Compound & Symmetry & Method & Result \\
\hline
orthorhombic SnSe (tin selenide) & No. 70 & ML-r²SCAN+rVV10 & distance to the next valence band 0.272 eV \\
rhombohedral VTaAg₆S₈ & No. 146 & ML-r²SCAN+rVV10 shifted to the HSE06 gap & refractive index at 589 nm (along c) 2.93 \\